Values estimated by a neural network (not calculations).

| Compound | Space group | Theory | Estimated bandgap [eV] |
|---|---|---|---|
| Cs3RbSe10 | P-4 | ML-HSE | 1.89 |
| trigonal Rb6Lu2Np3InO18 | P-3m1, #164 | ML-HSE | 2.54 |
| Al2SbAsO8 | P2 | ML-HSE | 4.27 |
| CaSc2F8 | I-42m | ML-HSE | 8.89 |
| cubic Ag3BiO4 | P-43n, #218 | ML-HSE | 0.00 |
| monoclinic Pd7Zn5 | Cm, #8 | ML-HSE | 0.00 |
| tetragonal GePd4SnMn2 | P4/mmm, #123 | ML-HSE | 0.00 |
| tetragonal LaSe2 | P4/nmm, #129 | ML-HSE | 0.00 |
| tetragonal NaAg2SbS4 | I-42m, #121 | ML-DD-r²SCANH with spin-orbit coupling | 1.88 |
| tetragonal Tl2CdBr3F | I4_1/amd, #141 | ML-HSE | 3.49 |
| In2AlAs3 | Cmc21 | ML-DD-RSH-CAM with spin-orbit coupling | 1.26 |
| PbHf3Si4O16 | P-4m2 | ML-DD-RSH-CAM with spin-orbit coupling | 4.70 |
| triclinic C10H11NO8Zn | P-1, #2 | ML-HSE | 3.65 |
| triclinic Th2Zr3O10 | P1, #1 | ML-evGW0 | 6.43 |
| K2RbGaCl12 | P2/m | ML-HSE06+D3 | 3.82 |
| triclinic (O2)HfF5 | P-1, #2 | ML-HSE | 2.53 |
| cubic Mg2La3O6 | I-43m, #217 | ML-HSE | 0.06 |
| tetragonal Cu5SeS2 | I4/mmm, #139 | ML-HSE | 0.00 |
| tetragonal RbK2CdH5 | I4/mcm, #140 | ML-HSE | 4.11 |
| monoclinic LiAg3PbTiO6 | C2, #5 | ML-G0W0 with spin-orbit coupling | 1.73 |
| monoclinic Ag3BrF3 | C2/m, #12 | ML-HSE | 0.00 |
| trigonal SrZr3CdGe2O12 | P3_121, #152 | ML-DD-r²SCANH with spin-orbit coupling | 6.27 |
| cubic Na4Ca(ZrN2)3 | Im-3m, #229 | ML-HSE | 1.73 |
| monoclinic BaSn2Te3 | P2_1/m, #11 | ML-DD-RSH-CAM with spin-orbit coupling | 1.12 |